Estimated by a model fitted to DFT

According to ML-HSE06, vacancy-assisted diffusion of substitutional Mn on C sites in C (space group Fd-3m, #227) (diamond-cubic, doubly positive) has a migration barrier of 8.58 eV.
According to surrogate r²SCAN, vacancy-assisted diffusion of substitutional N on O sites in ZrO2 (space group P4_2/nmc, #137) (tetragonal, triply positive) has a migration barrier of 1.07 eV.
According to surrogate HSE06, vacancy-assisted diffusion of substitutional Br on O sites in Sc2O3 (space group Ia-3, #206) (bixbyite, singly positive) has a migration barrier of 3.04 eV.
According to estimated HSE06, vacancy-assisted diffusion of substitutional La on C sites in SiC (space group P6_3mc, #186) (4H, triply positive) has a migration barrier of 5.58 eV.
According to surrogate r²SCAN, Ta migration by the interstitial mechanism in WSe2 (space group P63/mmc) (bulk 2H, charge +1) has a migration barrier of 1.72 eV.
At the estimated r²SCAN level, Sb_i diffusion in Cu2O (space group Pn-3m, #224) (cuprite, triply positive) shows a migration barrier of 0.8 eV.
At the estimated HSE06 level, Mn_i diffusion in HfO2 (space group P2_1/c, #14) (monoclinic, net charge +4) shows a migration barrier of 2.66 eV.
At the estimated HSE06 level, C migration by the interstitial mechanism in BeO (space group P63mc) (wurtzite, charge +2) shows a migration barrier of 1.95 eV.
At the ML-HSE06 level, Sb_i diffusion in LaAlO3 (space group R-3c, #167) (rhombohedral, singly positive) shows a migration barrier of 1.1 eV.
According to surrogate r²SCAN, Si migration by the vacancy mechanism in ZrN (space group Fm-3m) (rock-salt, on N's site, paired with a vacancy of N) has a migration barrier of 4.16 eV.
According to ML-HSE06, Co_i diffusion in Al2O3 (space group R-3c, #167) (corundum, net charge 0) has a migration barrier of 1.66 eV.